{"compound": "NbHfN2", "space_group": "Pbcm", "system": "N vacancy hopping, path: the easiest", "method": "ML-r2SCAN on a learned potential's paths", "migration barrier E_m [eV]": 3.06}
{"compound": "Y7ScO12", "space_group": "I2_12_12_1", "system": "V_Sc^{×}, Sc-rich regime", "method": "ML-r²SCAN", "formation energy E_f [eV]": 14.14}
{"compound": "CuAc2SbTe5 (210)", "space_group": "Pnma", "system": "from the bulk band edges", "method": "ML-r²SCAN", "E_vac − E_VBM [eV]": 4.65}
{"compound": "C11H14ClN3O (210)", "space_group": "P2_1", "method": "ML-r²SCAN", "γ_surf [J/m^2]": 0.08}
{"compound": "BaCaZn2Ge2", "space_group": "P-6m2", "method": "ML-r²SCAN", "predicted energy gap [eV]": 0.00}
{"compound": "ZnIn2GeN4", "space_group": "Pc", "system": "(010) surface", "method": "an ML model of the study of adsorption in HSE06+D4 (starting from r2SCAN's structures)", "OH adsorption energy (HSE06+D4) [eV]": 0.56}
{"compound": "Bi2TeSe2 (0001)", "space_group": "P321", "method": "ML-r2SCAN+rVV10", "E_vac − E_VBM [eV]": 5.86}
{"compound": "Zn4Te3S", "space_group": "P-43m", "system": "Zn migration by the vacancy mechanism, charge: 2, path: the easiest", "method": "ML-HSE06 on a learned potential's paths", "migration barrier E_m [eV]": 1.05}
{"compound": "C10H12O2S4W", "space_group": "P-1", "method": "ML-r2SCAN+rVV10", "predicted energy gap [eV]": 1.32}
{"compound": "strontium magnesium niobate (Sr3MgNb2O9)", "space_group": "P6_3/mmc", "method": "ML-G0W0 with spin-orbit coupling", "predicted energy gap [eV]": 5.13}
{"compound": "amorphous Ga25Ge18S57", "method": "an ML model of a learned potential", "mass density (ρ) [g/cc]": 3.33}
{"compound": "Ga9Hf2Ca3", "space_group": "Immm", "method": "ML-r²SCAN", "plasma frequency [eV]": 3.30}